Machine-learning estimates, not calculations

surrogate r2SCAN+rVV10 gives cubic ZrMo2(110) deposited on hexagonal TaB2(0001) a work of separation of 5.03 J/m².